Within ML-r2SCAN+U, the (310) surface of SrV2In2H12 (Pn-3) is found to have a surface energy σ of 0.43 J/m^2.

A (100) slab of CaAu$_{2}$P$_{2}$ (P2$_{1}$/m, no. 11) was studied in ML-r2SCAN+rVV10, where its surface energy σ equals 0.73 J/m^2.

A (0001) slab of Sb$_{2}$TeSe$_{2}$ (R-3m, no. 166) was studied in ML-DFT-r2SCAN, where its surface energy σ equals 0.07 J/m^2.

Within ML-r2SCAN+rVV10, a (01-15) slab of Ti$_{2}$AlC (R-3m, no. 166) is found to have a surface energy σ of 2.31 J/m^2.

Within ML-DFT-r2SCAN, a (111) slab of FePdAu$_{2}$ (P4/mmm, no. 123) is found to have a surface energy σ of 1.18 J/m^2.

A (010) slab of AlHf$_{15}$N$_{8}$ (Imm2, no. 44) was studied in ML-DFT-r2SCAN, where its surface energy σ equals 2.24 J/m^2.

Within ML-DFT-r2SCAN, the (11-20) surface of Hf2TiP (P63) is found to have a surface energy σ of 2.07 J/m^2.

Within ML-DFT-r2SCAN, a (100) slab of La$_{5}$Y$_{5}$Sc$_{2}$ (C2/m, no. 12) is found to have a surface energy σ of 0.86 J/m^2.